Neural-network predictions for possibly hypothetical materials (not simulated directly).

Q: What does ML-r2SCAN meta-GGA give for hexagonal Zr₂BiSe [P6₃/mmc]?
A: The estimated bandgap is 0.00 eV.